Predictions of a model fitted to DFT:

Task: estimate the ML-DFT-r2SCAN result for CeYCoTe2S2 (space group R3m).
Answer: elastic constant C12 34 GPa

Q: What does ML-DFT-r2SCAN give for La3ScZn4Pd5Au (space group R-3m)?
A: The elastic constant C12 is 83 GPa.

Q: What does ML-DFT-r2SCAN give for Ca3Ti10Ni3Mo5Pd3 (space group P3m1)?
A: The elastic constant C12 is 85 GPa.

Task: estimate the ML-r²SCAN+rVV10 result for C9H8O4Se (space group P-1).
Answer: elastic constant C12 10 GPa

Q: What does ML-r²SCAN+rVV10 give for PtCrS4 (platinum chromium sulfide) (space group C2/m)?
A: The elastic constant C12 is 34 GPa.

Task: estimate the ML-r²SCAN+rVV10 result for Hf4BiTe5P (space group C2/m).
Answer: elastic constant C12 22 GPa

Q: What does ML-DFT-r2SCAN give for La2In3Ge (space group R-3m)?
A: The elastic constant C12 is 40 GPa.

Q: What does ML-r²SCAN+rVV10 give for YMgBi2 (space group I4/mmm)?
A: The elastic constant C12 is 44 GPa.

Task: estimate the ML-DFT-r2SCAN result for the Ca-Au-Li compound Ca2Au2Li3 (space group C2/m).
Answer: elastic constant C12 31 GPa

Q: What does ML-DFT-r2SCAN give for the Ba-Sr-Zn-Rh compound Ba2Sr8Zn17Rh7 (space group P2/m)?
A: The elastic constant C12 is 35 GPa.

Task: estimate the ML-DFT-r2SCAN result for Ti3Hf3N (titanium hafnium nitride) (space group Fd-3m).
Answer: elastic constant C12 91 GPa

Q: What does ML-DFT-r2SCAN give for Mn2Al2Cu2Si9Ni9 (space group Cm)?
A: The elastic constant C12 is 114 GPa.

Task: estimate the ML-DFT-r2SCAN result for Ti2Ge3Sb8 (space group I-43d).
Answer: elastic constant C12 29 GPa

Q: What does ML-DFT-r2SCAN give for the Ti-Fe-Cu-W compound Ti2Fe3CuW6 (space group P1)?
A: The elastic constant C12 is 166 GPa.

Q: What does ML-DFT-r2SCAN give for CaIn2Ir2 (space group I4/mmm)?
A: The elastic constant C12 is 83 GPa.

Task: estimate the ML-r²SCAN+U and HSE06 result for PbCoPuO6 (lead cobalt plutonium oxide) (space group P-31c).
Answer: elastic constant C12 96 GPa

Q: What does ML-DFT-r2SCAN give for the Ba-Pd-Sn compound Ba2Pd5Sn (space group Cmcm)?
A: The elastic constant C12 is 55 GPa.

Q: What does ML-DFT-r2SCAN give for the Ti-Ru-Cu compound Ti3Ru2Cu (space group P-3m1)?
A: The elastic constant C12 is 142 GPa.

Task: estimate the ML-DFT-r2SCAN result for Ca3Ga7B2Pd3Pt4 (space group R-3m).
Answer: elastic constant C12 89 GPa

Task: estimate the ML-r²SCAN+rVV10 result for La4CuGeTeAu (space group I4mm).
Answer: elastic constant C12 41 GPa

Task: estimate the ML-DFT-r2SCAN result for the Mn-Pd compound MnPd3 (space group Pm-3m).
Answer: elastic constant C12 143 GPa

Q: What does ML-r²SCAN+rVV10 and r²SCAN give for WMo3Se4O4 (space group P3m1)?
A: The elastic constant C12 is 74 GPa.

Task: estimate the ML-DFT-r2SCAN result for K2NaPrF6 (potassium sodium praseodymium fluoride) (space group C2).
Answer: elastic constant C12 29 GPa

Task: estimate the ML-DFT-r2SCAN result for CuV2Se2S2 (space group F-43m).
Answer: elastic constant C12 62 GPa

Task: estimate the ML-r²SCAN+rVV10 result for V4Cd4Sn3GeAs4 (space group R3m).
Answer: elastic constant C12 48 GPa

Task: estimate the ML-r²SCAN and HSE06 result for GaMoPO6 (space group P4_2nm).
Answer: elastic constant C12 199 GPa

Q: What does ML-DFT-r2SCAN give for the Cr-Ni-Au compound Cr6NiAu (space group Pm-3)?
A: The elastic constant C12 is 43 GPa.

Q: What does ML-r²SCAN+U give for Ca6MnIn(BO3)6 (space group P-1)?
A: The elastic constant C12 is 72 GPa.

Task: estimate the ML-DFT-r2SCAN result for Ba3Y4FeGeN6 (space group P63/m).
Answer: elastic constant C12 47 GPa

Task: estimate the ML-DFT-r2SCAN result for the La-Pt-Au compound LaPt3Au9 (space group C2/m).
Answer: elastic constant C12 126 GPa

Task: estimate the ML-DFT-r2SCAN result for ScCoSi (scandium cobalt silicide) (space group Pnma).
Answer: elastic constant C12 68 GPa

Q: What does ML-DFT-r2SCAN give for Li8Ta2O9 (lithium tantalum oxide) (space group P-1)?
A: The elastic constant C12 is 59 GPa.